Surrogate-model predictions

P63/mmc Ho(0001) on P6222 TaGe2(0001) by ML-predicted r²SCAN+rVV10 => interfacial work of separation 3.22 J m⁻²
calcium(111) (Fm-3m)/lanthanum tristannide (100) (Pm-3m) stack by ML-predicted r²SCAN+rVV10 => interfacial work of separation 1.9 J m⁻²
Co2MnSi(111) (Fm-3m)/AlTi4N3(0001) (P63/mmc) stack by ML-predicted r²SCAN+rVV10 => interfacial work of separation 4.89 J m⁻²
indium bismuthide (001) (P4/nmm)/potassium tetrachloroplatinate (001) (P4/mmm) stack by ML-predicted r²SCAN+rVV10 (remark: this method failed a lab check: work of separation) => interfacial work of separation 0.26 J m⁻²
dititanium carbide (100) (Fd-3m)/V8N(100) (P42/mnm) stack by ML-predicted r²SCAN+rVV10 => interfacial work of separation 4.31 J m⁻²
Nb3Au(100) (Pm-3n)/Cu6Sn5(001) (C2/c) stack by ML-predicted r²SCAN+rVV10 => interfacial work of separation 3.27 J m⁻²
scandium monogermanide (001) (Cmcm)/indium niobate (010) (P2/c) stack by ML-predicted r²SCAN+rVV10 (remark: this method failed a lab check: work of separation) => interfacial work of separation 2.25 J m⁻²
CaO2H2(0001) (P-3m1)/terbium vanadate (100) (I41/amd) stack by ML-predicted r²SCAN+rVV10 => interfacial work of separation 0.62 J m⁻²